ML estimates for known or invented materials (not first-principles results)

With ML-r2SCAN+rVV10, we obtain for the tugarinovite-type MoO$_2$(100)–Sb(0001) interface (remark: this method failed a lab check) a reversible work per unit area to separate the interface into two free surfaces of 0.50 J/m².
Calculations on the (112) surface of ZnZrN2 (P-4m2) with ML-r²SCAN yield an IP of 4.00 eV.
Calculations on CaIn2Se4 (I422) with ML-r2SCAN+rVV10 yield a m$_e$* of 0.30 m_e.
Calculations on the (010) facet of MgRh$_8$ (#63) with ML-GGA-PBEsol yield a γ$_{surf}$ of 2.24 J/m².